Surrogate-model predictions

α-quartz SiO2, (Na_Si–I_O) defect complex by ML-HSE06 (remark: shallow levels aren't counted) => (+2/+1) thermodynamic transition level below the conduction band edge 6.29 eV
C-type Y2O3, (Li_Y–Ge_Y) defect complex by estimated HSE06 (remark: shallow levels aren't counted) => (+2/+1) thermodynamic transition level below the conduction band edge 5.07 eV
monoclinic HfO2 in P21/c, (Mg_Hf–Lu_Hf) defect complex by ML-HSE06 (remark: shallow levels aren't counted) => (-1/-3) thermodynamic transition level below the conduction band edge 4.01 eV
wurtzite GaN, (K_i–Sr_Ga) defect complex by ML-predicted HSE06 (remark: shallow levels aren't counted) => (+1/0) thermodynamic transition level below the conduction band edge 2.86 eV